Values estimated by a neural network

At the ML-r2SCAN level, a (0001)-oriented surface of SnBe3O4 (P-62c) shows a surface energy of 0.52 J/m².
According to ML-r2SCAN, the (10-1) surface of Sr6Cu3PtO12 (P-1) has a surface energy of 0.88 J/m².